Approximate values from a learned model (not calculations):

| compound | symmetry | method | Abbe number Vd |
|---|---|---|---|
| C₆H₁₇Cl₃SiO₂P₂ | P1̄, #2 | ML-r2SCAN+rVV10 shifted to the HSE06 gap | 57.1 |